README: all listed values are machine-learned estimates of what the stated method would give and should not be cited as calculations or measurements. Some random noise has been added.

The table lists the surrogate HSE06 binding energy for neutral defects (energy cost of separating the pair) for Li on B's site next to interstitial Ti in h-BN (P63/mmc) as 7.4 eV.
Surrogate HSE06 binding energy of the complex (neutral defects, positive if bound) for a complex of a cobalt interstitial defect and tellurium at the oxygen position in cubic copper(I) oxide (Cu<sub>2</sub>O) (Pn-3m, No. 224): 0.3 eV.
[surrogate HSE06] The binding energy Eb for neutral pair from neutral constituents (positive = bound) for As on O's site next to Ge on Si's site in α-quartz SiO2 (P3221) is 0.47 eV.
If surrogate HSE06 is used for a barium substitutional on indium next to a tellurium substitutional on phosphorus in zinc-blende InP, the resulting binding energy (positive if they attract) (between neutral defects) is about 1.5 eV.
The surrogate HSE06 data give the E$_{bind}$ for neutral defects (isolated defects minus complex) for the complex formed by lithium at an interstitial site and a vacancy on the nitrogen sublattice in h-boron nitride as 3.2 eV.
For the pair binding energy for neutral pair from neutral constituents (energy released on pairing) of the complex formed by Al-site As and Al-site Zn (As_{Al}–Zn_{Al}) in θ-Al2O3 (C2/m), surrogate HSE06 yields 5.73 eV.
The binding energy Eb (positive = bound) for neutral defects that surrogate HSE06 assigns to the complex formed by a B interstitial defect and a H interstitial defect in C-type Y2O3 is 3.16 eV.
We report the surrogate HSE06 binding energy of the complex (positive means attraction) for neutral pair from neutral constituents for the Pdᵢ–Zrᵢ center in HfO₂ (Pca2₁, No. 29) as about 1.6 eV.
System: an extra platinum atom on the monolayer immediately neighbouring phosphorus on the Se sublattice in 1L MoSe₂ (remark: all defects neutral); functional: surrogate HSE06; pair binding energy: about 2.05 eV.
This section concerns Bi_O-Mn_Mg in rock-salt magnesium monoxide, whose binding energy E_b for neutral pair from neutral constituents (> 0 is attractive) in surrogate HSE06 is about 5.1 eV.
If surrogate HSE06 is used for a complex of titanium-site strontium and scandium in an interstitial position in rutile TiO₂ (P4₂/mnm), the resulting pairing energy (positive means attraction) for neutral pair from neutral constituents is about 4.4 eV.
With exchange and correlation described by surrogate HSE06, the binding energy (positive = bound) for neutral pair from neutral constituents for Ge on Ga's site next to S on P's site in zinc-blende GaP (F-43m) is -0.3 eV.
For a nickel interstitial defect adjacent to a chromium atom occupying an indium lattice site in bixbyite In2O3, the E_b (neutral defects, energy cost of separating the pair) at the surrogate HSE06 level of theory is 0.8 eV.
Density functional theory with surrogate HSE06 puts the binding energy (positive if they attract) (between neutral defects) for the (Bi$_\text{O}$–C$_\text{O}$) defect complex in C-type Y$_{2}$O$_{3}$ at 2.7 eV.
